These calculated values have been blurred a little, so none is exact.

Modelling rhombohedral Ga2O3 (0001) grown on orthorhombic GeS (100) with approximate r2SCAN+rVV10 with HSE06 band edges, one finds that the valence band offset (film relative to the substrate) is -2.24 eV.
The entry for cubic PbSe (100) grown on monoclinic B4C (010) records the approximate r2SCAN+rVV10 with HSE06 band edges valence band offset (film relative to the substrate) as about 1.7 eV.
Question: For cubic NaCl (100) grown on tetragonal Cu2WS4 (001), what is the valence band offset (film relative to the substrate) in approximate r2SCAN+rVV10 with HSE06 band edges? Answer: -1.35 eV.
For tetragonal Si3Ge (110) [diamond structure (100)] grown on tetragonal Cu2HgGeS4 (001), we find the approximate r2SCAN+rVV10 with HSE06 band edges valence band offset (film relative to the substrate) to be 0.93 eV.
